Estimated by a model fitted to DFT

Formula & Functional & Remark & Result \\
\hline
orthorhombic calcium sulfate (100) with a monoclinic Ni5Ge3(100) overlayer & ML-predicted r2SCAN+rVV10 & this method failed a lab check: work of separation & work of separation (WoS) 0.62 J m-2 \\
R32 Ni3Se2(11-20) on Pnma Nb2C(011) & ML-predicted r2SCAN+rVV10 & - & work of separation (WoS) 3.59 J m-2 \\
P21/c Pd7Se2(10-1) on Pm-3m LaSn3(100) & ML-predicted r2SCAN+rVV10 & - & work of separation (WoS) 2.56 J m-2 \\
cubic cesium bromide (110) with a cubic trimolybdenum silicide (110) overlayer & ML-predicted r2SCAN+rVV10 & this method failed a lab check: work of separation & work of separation (WoS) 0.75 J m-2 \\
CuPd(110) bonded to ditantalum silicide (101) (CuAl2 structure) & ML-predicted r2SCAN+rVV10 & this method has passed no lab check, and failed one on pairs that react & interfacial cleavage energy 4.31 J m-2 \\
rhombohedral In6WO12(0001) with a hexagonal ruthenium(0001) overlayer & ML-predicted r2SCAN+rVV10 & this method failed a lab check: work of separation & work of separation (WoS) 1.65 J m-2 \\
hexagonal aluminum diboride (0001) with a trigonal tantalum hemicarbide (0001) overlayer & ML-predicted r2SCAN+rVV10 & - & work of separation (WoS) 6.62 J m-2 \\
trigonal hafnium ditelluride (0001) with a tetragonal niobium phosphide (101) overlayer & ML-predicted r2SCAN+rVV10 & - & work of separation (WoS) 0.55 J m-2 \\
P63/mmc NiSb(10-10) on Fm-3m CaF2(111) & ML-predicted r2SCAN+rVV10 & this method failed a lab check: work of separation & work of separation (WoS) 0.22 J m-2 \\
hexagonal Pt2Si3(10-10) with a cubic tantalum(100) overlayer & ML-predicted r2SCAN+rVV10 & - & work of separation (WoS) 4.19 J m-2 \\
cubic copper(I) iodide (110) with an orthorhombic divanadium carbide (110) overlayer & ML-predicted r2SCAN+rVV10 & this method failed a lab check: work of separation & work of separation (WoS) 2.1 J m-2 \\
rhombohedral alumina(0001) with a cubic LaZn(111) overlayer & ML-predicted r2SCAN+rVV10 & this method failed a lab check: work of separation & work of separation (WoS) 2.08 J m-2 \\
tetragonal manganese(II) fluoride (100) with a rhombohedral SrNiF6(10-10) overlayer & ML-predicted r2SCAN+rVV10 & - & work of separation (WoS) 0.4 J m-2 \\
cubic palladium diantimonide (100) with a hexagonal niobium nitride (10-10) overlayer & ML-predicted r2SCAN+rVV10 & - & work of separation (WoS) 0.91 J m-2 \\
cubic Pd3Sn(110) with a cubic yttrium sesquicarbide (110) overlayer & ML-predicted r2SCAN+rVV10 & - & work of separation (WoS) 3.19 J m-2 \\
trigonal BaMg2Sb2(0001) with a hexagonal SrAg5(11-21) overlayer & ML-predicted r2SCAN+rVV10 & this method failed a lab check: work of separation & work of separation (WoS) 1.08 J m-2 \\